Estimates for ideal, clean interfaces

{"compound": "Pm-3n Mo3Ge(110)/R-3c GaF3(10-14)", "method": "surrogate r2SCAN+rVV10", "remark": "this method failed a lab check: work of separation", "interface separation energy [J/m²]": 1.66}
{"compound": "Fd-3m NdPt2(100) on Pnma TiB(001)", "method": "surrogate r2SCAN+rVV10", "interface separation energy [J/m²]": 3.76}
{"compound": "Fd-3m LaNi2(111)/Pm-3m NdB6(111)", "method": "surrogate r2SCAN+rVV10", "interface separation energy [J/m²]": 2.21}
{"compound": "I4/mcm Mo2B(001)/Fd-3m ZnAl2O4(100)", "method": "surrogate r2SCAN+rVV10", "remark": "this method failed a lab check: work of separation", "interface separation energy [J/m²]": 3.51}
{"compound": "P-3m1 BaMg2As2(10-11)/Fm-3m PbSe(100)", "method": "surrogate r2SCAN+rVV10", "interface separation energy [J/m²]": 0.77}
{"compound": "Cr(110)/HfGeO4(112) (scheelite type) interface", "method": "surrogate r2SCAN+rVV10", "remark": "this method failed a lab check: a work of adhesion's change between two substrates", "work of interfacial separation per unit area [J/m²]": 2.78}
{"compound": "Fm-3m Co(111)/P-3m1 MgAl2C2(10-11)", "method": "surrogate r2SCAN+rVV10", "remark": "this method failed a lab check: work of separation", "interface separation energy [J/m²]": 1.64}
{"compound": "P42/mnm TaO2(100) on C2/m NbTe2(20-1)", "method": "surrogate r2SCAN+rVV10", "interface separation energy [J/m²]": 0.3}
{"compound": "I4/mcm Hf2Si(101)/R-3m RbNdO2(10-14)", "method": "surrogate r2SCAN+rVV10", "remark": "this method failed a lab check: work of separation", "interface separation energy [J/m²]": 1.21}
{"compound": "P63/mmc Ta2AlC(0001) on Pnma PbCl2(101)", "method": "surrogate r2SCAN+rVV10", "remark": "this method failed a lab check: work of separation", "interface separation energy [J/m²]": 1.66}
{"compound": "Pm-3m LaMg(111)/Fm-3m CdF2(110)", "method": "surrogate r2SCAN+rVV10", "remark": "this method failed a lab check: work of separation", "interface separation energy [J/m²]": 2.64}
{"compound": "P63mc InN(11-20)/C2/m BaBiO3(10-1)", "method": "surrogate r2SCAN+rVV10", "interface separation energy [J/m²]": 1.4}
{"compound": "P-3m1 Ba3MgNb2O9(10-12)/Fd-3m Ge(110)", "method": "surrogate r2SCAN+rVV10", "interface separation energy [J/m²]": 1.08}
{"compound": "Cu(111)/ZnO(10−10) (wurtzite type) interface", "method": "surrogate r2SCAN+rVV10", "remark": "this method failed a lab check: a work of adhesion's change between two substrates", "work of interfacial separation per unit area [J/m²]": 1.6}
{"compound": "I41md NbAs(001)/I-42d SiO2(100)", "method": "surrogate r2SCAN+rVV10", "remark": "this method failed a lab check: work of separation", "interface separation energy [J/m²]": 2.99}
{"compound": "Pnma ZrGe(001)/Pmn21 Ag3PSe4(010)", "method": "surrogate r2SCAN+rVV10", "remark": "this method failed a lab check: work of separation", "interface separation energy [J/m²]": 1.54}
{"compound": "P63/mmc Cd(10-10)/I-42d ZnCN2(110)", "method": "surrogate r2SCAN+rVV10", "remark": "this method failed a lab check: work of separation", "interface separation energy [J/m²]": 0.51}
{"compound": "P212121 BaSiO3(001)/R-3m NaRhO2(0001)", "method": "surrogate r2SCAN+rVV10", "interface separation energy [J/m²]": 1.01}
{"compound": "Fd-3m Ge(100)/P63/mmc MoS2(0001)", "method": "surrogate r2SCAN+rVV10", "interface separation energy [J/m²]": 0.45}
{"compound": "Rh(111) on AlN(10−10) (wurtzite structure)", "method": "surrogate r2SCAN+rVV10", "remark": "this method failed its lab check", "work of interfacial separation per unit area [J/m²]": 2.85}
{"compound": "I4/mcm RbN3(001)/Fm-3m NaCl(100)", "method": "surrogate r2SCAN+rVV10", "interface separation energy [J/m²]": 0.28}
{"compound": "P4/mmm BaNb4O6(001)/Pmmn CuTe(001)", "method": "surrogate r2SCAN+rVV10", "interface separation energy [J/m²]": 0.86}
{"compound": "P6/mmm LaGa2(10-12) on Pm-3m BaSnO3(100)", "method": "surrogate r2SCAN+rVV10", "remark": "this method failed a lab check: work of separation", "interface separation energy [J/m²]": 2.74}
{"compound": "I41md NbAs(103)/I41md NbP(001)", "method": "surrogate r2SCAN+rVV10", "interface separation energy [J/m²]": 3.61}